Machine-learning estimates, not calculations

| formula | method | remark | W_sep [J m⁻²] |
|---|---|---|---|
| Sn(100) on Sb2O3(100) (valentinite structure) | surrogate r²SCAN+rVV10 | this method failed a lab check: a work of adhesion's change between two substrates | 0.23 |
| cubic YAg(110)/monoclinic CuAl(112̄) | surrogate r²SCAN+rVV10 | - | 2.65 |
| rhombohedral LiRhO₂(101̄4)/orthorhombic Ba₂In₂O₅(100) | surrogate r²SCAN+rVV10 | - | 1.8 |
| tetragonal Zr₅Te₄(110)/cubic CoGa(110) | surrogate r²SCAN+rVV10 | - | 1.46 |
| cubic ZrRh₃(100)/orthorhombic CaZrO₃(010) | surrogate r²SCAN+rVV10 | this method failed a lab check: work of separation | 2.54 |
| Ir(111)/fluorite-type CoSi₂(110) | surrogate r²SCAN+rVV10 | this method has passed no lab check, and failed one on pairs that react | 4.49 |
| hexagonal ThNi₂(0001)/cubic LaRu₂(111) | surrogate r²SCAN+rVV10 | - | 3.26 |
| Cu(001)/monoclinic tungsten trioxide-type WO₃(010) | surrogate r²SCAN+rVV10 | this method failed a lab check: a work of adhesion's change between two substrates | 0.86 |